| Compound | Functional | Free energy of solute segregation to grain boundaries [eV] |
|---|---|---|
| solid solution of rhodium in copper at a temperature of 600 K | ML-r²SCAN | -0.13 |